Surrogate-model predictions

With surrogate HSE06, we obtain for lanthanum on the hafnium site beside copper at a hafnium site in monoclinic HfO2 (remark: shallow levels aren't counted) a transition level for -3/-4 relative to the VBM of 3.52 eV. Calculations on a C vacancy paired with interstitial Co in 3C-SiC with ML-HSE06 (remark: shallow levels aren't counted) yield a transition level above valence band (+2/+1) of 1.24 eV.